{"formula": "Cu2NiN2F4", "sg": "#2", "xc": "ML-r2SCAN+rVV10", "bulk modulus [GPa]": 39.0}
{"formula": "C7H5CaNO5", "sg": "#14", "xc": "ML-r2SCAN+rVV10", "predicted band gap [eV]": 3.46}
{"formula": "rhombohedral ScCl3(0001)/cubic InP(110) heterojunction", "xc": "ML-r2SCAN+rVV10 with HSE06 band edges", "valence offset (film less substrate) [eV]": -3.44}
{"formula": "amorphous Y45Al30Si25 oxide", "xc": "ML-DFT (r2SCAN)", "remark": "a learned potential made the glass", "predicted gap with tail states [eV]": 4.46}